| crystal | symmetry | system | theory | remark | result |
|---|---|---|---|---|---|
| PbPtTe2Cl2 | P-3m1 | - | ML-r2SCAN+rVV10, without spin-orbit coupling, averaged at 300 K | - | average hole effective mass 0.7 m_e |
| cubic NiAl(110) on a rhombohedral GeTe(11-20) substrate | - | - | ML-r2SCAN+rVV10 with HSE06 band edges | this method failed a lab check | Schottky barrier height for electrons 0.6 eV |
| Sc3V6C8 | P-31m | - | ML-r2SCAN, quasi-harmonic to first order | - | mean linear thermal expansion coefficient at 300 K from r2SCAN 7 ×10⁻⁶ K⁻¹ |
| Y2Zr2O5S2 | I4/mmm, tetragonal | (102) face | ML-r²SCAN | - | specific surface energy 1.0 J/m^2 |